1. VAg3 (I4/mmm), (101) surface: ML-r2SCAN ΔE_H* (r2SCAN) -0.3 eV
2. tetragonal Co5Sn7 (No. 107), (101) surface plane: ML-RPBE energy of hydrogen adsorption with the revised Perdew–Burke–Ernzerhof (RPBE) functional -0.3 eV
3. orthorhombic La5Sc (No. 65), (100) surface plane: ML-RPBE ΔE_CO* (RPBE) -2.5 eV
4. Ca4Zn2In (R-3m), (10-14) surface: ML-r2SCAN ΔE_H* (r2SCAN) -0.7 eV
5. Na4P2O7 (P-1), (010) surface: an ML model of the study of adsorption in HSE06 (starting from r2SCAN's structures) energy of adsorption of NH3 from the Heyd–Scuseria–Ernzerhof (HSE06) functional -0.7 eV
6. orthorhombic Zr2NiIr (No. 31), (110) surface plane: ML-r2SCAN r2SCAN Ead(H2O) -1.0 eV
7. hexagonal Ca2Au2In (No. 187), (11-20) surface plane: an ML model of the study of adsorption in HSE06+D4 (starting from r2SCAN's structures) HSE06-D4 adsorption energy of OH -1.7 eV
8. orthorhombic Sm2CoGa3 (No. 25), (112) surface plane: ML-RPBE energy of hydrogen adsorption with the revised Perdew–Burke–Ernzerhof (RPBE) functional -0.6 eV
9. tetragonal Na7Ti16O32 (No. 121), (001) surface plane: ML-RPBE energy of chlorine adsorption with the revised Perdew–Burke–Ernzerhof (RPBE) functional -1.9 eV
10. tetragonal Ti2C (No. 141), (100) surface plane: ML-RPBE energy of oxygen adsorption with the revised Perdew–Burke–Ernzerhof (RPBE) functional -3.1 eV
11. monoclinic Mg2ZnTe3 (No. 9), (010) surface plane: ML-RPBE ΔE_CO* (RPBE) -0.4 eV
12. tetragonal BaTi8NbY26ScO5 (No. 107), (001) surface plane: ML-RPBE ΔE_CH3* (RPBE) 0.2 eV
13. orthorhombic perovskite GdGaO3, (100) surface plane: ML-r2SCAN r2SCAN Ead(NH3) -1.2 eV
14. monoclinic Cu6IrOsO10 (No. 10), (112) surface plane: an ML model of the study of adsorption in HSE06+D4 (starting from r2SCAN's structures) HSE06-D4 adsorption energy of NH3 -1.8 eV
15. Y3Al2Si (P-3m1), (10-11) surface: an ML model of the study of adsorption in HSE06 (starting from r2SCAN+rVV10's structures) HSE06 adsorption energy of S -3.0 eV
16. hexagonal Er2RhGa3 (No. 194), (10-11) surface plane: an ML model of the study of adsorption in HSE06 (starting from r2SCAN's structures) energy of adsorption of CO from the Heyd–Scuseria–Ernzerhof (HSE06) functional -1.9 eV
17. rhombohedral GaAl2Ge2As3 (No. 160), (11-20) surface plane: an ML model of the study of adsorption in HSE06+D4 (starting from r2SCAN's structures) HSE06+D4 adsorption energy of hydrogen 0.1 eV
18. monoclinic Cr3Al2Au4 (No. 5), (001) surface plane: ML-r2SCAN r2SCAN Ead(CO) -1.0 eV
19. tetragonal ScPdSn (No. 129), (111) surface plane: an ML model of the study of adsorption in HSE06 (starting from r2SCAN's structures) HSE06 adsorption energy of S -2.0 eV
20. Ga5Si3HS11 (Cm), (010) surface: ML-RPBE energy of hydrogen adsorption with the revised Perdew–Burke–Ernzerhof (RPBE) functional -0.1 eV
21. Mg6GaSi2 (P-3m1), (01-12) surface: ML-r2SCAN r2SCAN Ead(CH3) 0.2 eV
22. AuSi2As3 (Cc), (001) surface: an ML model of the study of adsorption in HSE06 (starting from r2SCAN+rVV10's structures) HSE06 adsorption energy of S -0.5 eV
23. Sc4C3 (R-3m), (0001) surface: ML-RPBE energy of hydrogen adsorption with the revised Perdew–Burke–Ernzerhof (RPBE) functional -0.6 eV
24. orthorhombic Zr7Al4Te (No. 61), (001) surface plane: ML-r2SCAN ΔE_H* (r2SCAN) -1.2 eV
25. cubic As3Sn (No. 223), (111) surface plane: ML-BEEF-vdW, on RPBE's structures adsorption energy ΔE_ads of CH3 calculated with the BEEF-vdW functional 0.7 eV
26. monoclinic AuAsO3 (No. 12), (001) surface plane: an ML model of the study of adsorption in HSE06+D4 (starting from r2SCAN's structures) HSE06-D4 adsorption energy of H2O -0.9 eV
27. cubic Y4Fe7Ge6 (No. 229), (321) surface plane: ML-RPBE energy of oxygen adsorption with the revised Perdew–Burke–Ernzerhof (RPBE) functional -2.1 eV
28. rhombohedral ZrCa2C2 (No. 166), (01-15) surface plane: an ML model of the study of adsorption in HSE06+D4 (starting from r2SCAN's structures) HSE06+D4 adsorption energy of oxygen -2.4 eV
29. Nb3Ni3C (Fd-3m), (111) surface: ML-RPBE energy of hydrogen adsorption with the revised Perdew–Burke–Ernzerhof (RPBE) functional -0.8 eV
30. monoclinic Ge2WO5 (No. 12), (110) surface plane: an ML model of the study of adsorption in HSE06+D4 (starting from r2SCAN's structures) HSE06-D4 adsorption energy of CO -0.3 eV
31. tetragonal MgPt2Si (No. 139), (110) surface plane: ML-RPBE ΔE_CH3* (RPBE) 0.8 eV
32. tetragonal CoZnIn2 (No. 136), (111) surface plane: an ML model of the study of adsorption in HSE06 (starting from r2SCAN's structures) energy of adsorption of CH3 from the Heyd–Scuseria–Ernzerhof (HSE06) functional 0.5 eV